Calculated results with some random noise added

{"compound": "bulk hexagonal BN", "system": "V_B vacancy beside Be at a B site", "method": "approximate HSE06", "remark": "Be_B–v_B(0) can rearrange into a lower defect; Be_B–v_B(0) has rearranged away from the named sites; Be_B–v_B can rearrange into a lower defect; v_B can rearrange into a lower defect", "neutral binding energy [eV]": 2.32}
{"compound": "Ge-I", "system": "complex of substitutional S on the Ge sublattice and a Sn_Ge substitution", "method": "approximate HSE06", "energy of the +2/+1 transition above the valence band top [eV]": 0.87}
{"compound": "HfZrO4", "space_group": "Pc", "system": "1NN complex of one O atom in an interstitial position with Ta on the Hf sublattice, an ordered alloy", "method": "approximate HSE06", "remark": "the host may rearrange around Ta_Hf–O_i(-3)", "-2/-3 thermodynamic level (from VBM) [eV]": 5.22}
{"compound": "alpha-Al2O3", "space_group": "R-3c", "system": "Mg on Al's site next to interstitial Cu", "method": "approximate HSE06", "remark": "the host may rearrange around Mg_Al–Cu_i(-2); Mg_Al–Cu_i can rearrange into a lower defect", "0/-2 ionization level above the VBM [eV]": 7.89}